Output of a DFT surrogate for real and hypothetical materials (not simulated directly):

1. InGa2Sb3 [Cmc21], gallium vacancy diffusion, ion charge: 2, path: the easiest: ML-r2SCAN on a learned potential's paths migration energy ΔE_m 1.51 eV
2. Be3InFeSe6 [R3m]: ML-DFT-r2SCAN optical dielectric constant 7.99
3. Fe2RuSi [Fm-3m], (110) slab: ML-DFT-r2SCAN hydrogen adsorption energy calculated with the r²SCAN functional -0.80 eV
4. YMg4Ag2 [P42/mnm], (310) slab: an ML model of the study of adsorption in HSE06+D4 (starting from r2SCAN's structures) ΔE_ads of O (HSE06-D4) -2.79 eV
5. V3C–a-HfSiO4 interface: ML-DFT-r2SCAN (remark: a learned potential made the glass; this method failed a lab check) eWF 4.14 eV
6. hexagonal cadmium(10-10)/cubic copper(I) bromide (110): ML-r2SCAN+rVV10 (remark: this method failed a lab check) ideal work of separation (W_sep) 0.58 J m⁻²
7. Y2Zn2Sn [P4/mbm]: ML-DFT-r2SCAN plasma frequency 3.05 eV
8. Ta2Ir2B3 [C2/m], (31-1) slab: ML-DFT-r2SCAN work function 4.68 eV
9. cobalt disilicide (111)/1L-HfS2: ML-r2SCAN+rVV10 rigid work of separation 0.40 J m⁻²
10. ordered CsIn0.5Al0.5Te2 [I-42m]: ML-r2SCAN+rVV10 direction-averaged phonon thermal conductivity of the isotopically pure crystal at room temperature from the Boltzmann transport equation with r2SCAN 1.25 W/m-K
11. Li3NbTe4 [P-43m], vacancy on the tellurium sublattice, in the growth that favours it most: ML-r2SCAN+rVV10 with HSE06 band edges (remark: further charges may be stable) formation energy with the Fermi level at midgap 2.92 eV
12. Y3MgBiS7 [R-3c], sulfur on the yttrium site: ML-r2SCAN with HSE06 band edges (remark: further charges may be stable) (+/0) donor level above the valence band 0.72 eV
13. Hf4NiRu3 [Pmmm]: ML-DFT-r2SCAN bulk modulus 196 GPa
14. AgGe2BO6 [C2/c]: ML-r2SCANh static relative permittivity 7.3
15. interface between yttrium(0001) and anti-anatase-structured dimolybdenum nitride (101): ML-r2SCAN+rVV10 (remark: this method failed a lab check) separation work 3.65 J m⁻²
16. lanthanum orthophosphate (LaPO4) [Pnma], vacancy on the oxygen sublattice, in the growth that favours it most: ML-r2SCAN with HSE06 band edges (remark: further charges may be stable) formation energy with the Fermi level at midgap 1.02 eV